Estimates, from a fitted model

# ML-estimated dielectric constant; ML-estimated compression modulus [GPa]; ML-estimated enthalpy of formation [eV per atom]; ML-estimated atomic volume Ω [Å³]
AgHoSe₄Tl₄ | 39.7 37 -0.75 27.5
BeNb2O6 | 28.5 180 -2.9 10.69
BaZr(GeS3)3 | 11.8 35 -1.1 24.6
Na2CuSe2O8 (C2/c) | 6.6 36 -1.2 13.78
PbSn₀.₂₉Ti₀.₇₁O₃ | 378 90 -2.3 13.11
TaZrFeO₆ | 32.2 190 -2.9 11.54
Ti₂Sb₂MoO₁₀ | 77 77 -2.3 12.78
La₂MgMnO₆ | 22.7 150 -3.2 11.71
MgLaGaO4 | 18.5 140 -3.1 12.23
Sr₂CuGe₂O₇ | 8.8 90 -2.3 14.81
Tb2Si4O11 | 7.9 100 -3.4 12.80
Zn3Fe0.92V0.08O4 | 10.6 140 -1.7 11.89
Ba0.15Sr0.85TiO3 | 478 160 -3.5 12.07
Sr₂TaGdO₆ | 28.4 140 -3.5 14.32
rhombohedral H₂TiTeO₆ (R3̄) | 19.2 68 -1.7 10.46
Ga₀.₅Al₀.₅Te | 12.1 24 -0.52 29.7
Ba₂SrFe₂O₆ | 17.2 100 -2.5 15.60
Ba₄Er₄Zn₃PtO₁₅ | 16.0 130 -2.9 14.18
Ba4AlB3O10 | 10.1 78 -3.2 14.50
CuI₂ | 7.9 18 -0.23 32.1
Er3Al5S12 | 12.2 77 -1.7 20.3
CsGaO₈S₂ | 6.1 29 -1.9 14.94
FeTiTaO₆ | 37.9 190 -2.8 11.15
Hf₃TiO₈ | 26.1 180 -3.7 11.31